Learned estimates of DFT results for real and hypothetical materials (not calculations):

ML-r2SCAN run on LaY8Ga5Co14Cu2 (space group Imm2) finished: wavelength (dip in reflectance) = 519 nm
ML-r2SCAN and HSE06 run on pyrochlore ytterbium titanate finished: ionic permittivity = 78